Surrogate-model predictions

An empty P lattice site in the first coordination shell of La occupying one In site in zinc-blende InP was studied in ML-HSE06, where its pair binding energy for a Fermi level at mid-gap equals 0.5 eV. Mo in place of one Sc atom beside a Ba_Sc substitution in bixbyite Sc2O3 was studied in ML-predicted HSE06, where its charge-conserving binding energy for Ba_Sc(-1) + Mo_Sc(0) → Ba_Sc–Mo_Sc(-1) equals 0.23 eV. The Li_i defect next to Nb occupying one Si site in alpha-quartz SiO2 [P3221] was studied in ML-predicted HSE06 (remark: shallow levels aren't counted), where its transition level above valence band (0/-1) equals 7.28 eV. Within estimated r2SCAN, the +1 state of vacancy-mediated Co_C (V_C partner) in diamond is found to have a rate-limiting migration barrier of 8.18 eV. Within surrogate r2SCAN, the W_Ga–V_Ga complex with charge 0 in wurtzite GaN is found to have a diffusion barrier of 2.74 eV. Within estimated HSE06, a nearest-neighbor pair of an O_Te substitution and Lu replacing a Zn atom in ZnTe [F-43m] (remark: shallow levels aren't counted) is found to have a (+1/-1) level measured from the valence band maximum of 2.06 eV. Within ML-estimated HSE06, the nearest-neighbour configuration of a single Ca atom replacing Hf and the Al-on-Hf substitution in polar orthorhombic HfO2 [Pca21] is found to have a stabilization energy of the pair in Al_Hf(+1) + Ca_Hf(0) → Al_Hf–Ca_Hf(+1) of 1.44 eV. Within ML-predicted HSE06, La replacing a Hf atom paired with an extra, interstitial N atom in HfZrO4 [Pc] (an ordered alloy) is found to have a neutral binding energy of 2.34 eV. A complex of molybdenum replacing a silicon atom and a sulfur atom occupying a silicon site in 4H-SiC was studied in ML-estimated HSE06, where its reaction energy gain for Mo_Si(+1) + S_Si(+2) → Mo_Si–S_Si(+3) equals -0.67 eV. One Cu atom in place of a host Al atom with one W atom in place of a host Al atom as its nearest neighbour in α-Al2O3 was studied in ML-HSE06 (remark: shallow levels aren't counted), where its ε(+3/+2) − E_V equals 0.32 eV. A complex of P substituting for In and a missing O atom in bixbyite In2O3 [Ia-3] was studied in ML-HSE06, where its binding energy of the pair in charge state +2 equals 1.17 eV. The nearest-neighbour configuration of a vacancy on the Zn sublattice and a single B atom replacing Ga in InGaZnO4 [P2/m] (an ordered alloy) was studied in ML-estimated HSE06, where its defect-pair binding energy for B_Ga(0) + v_Zn(+1) → B_Ga–v_Zn(+1) equals 0.49 eV. Within estimated HSE06, the Be_i-H_i complex in fluorite CaF2 is found to have a binding energy for E_F pinned at mid-gap of 0.28 eV. Within ML-estimated HSE06, Lu on Ga's site next to interstitial Fe in β-Ga2O3 is found to have a binding energy of the pair in charge state 0 of 0.17 eV. Within estimated HSE06, a nearest-neighbor pair of Cd on the Te site and substitutional B on the Cd sublattice in sphalerite-type CdTe is found to have a defect-pair binding energy for B_Cd(+1) + Cd_Te(0) → B_Cd–Cd_Te(+1) of 0.63 eV. B-site Cd with an adjacent B vacancy with charge 0 in BAs (zinc-blende) was studied in surrogate HSE06, where its diffusion barrier equals 3.8 eV.